Compound	Space group	System	Theory	Surface energy [J/m^2]
ScCuP (scandium copper phosphide)	P-62m, #189	(10-11)-oriented surface	ML-r2SCAN	1.43
Ga4O5F2	C2/m	(131) surface	ML-r2SCAN	0.82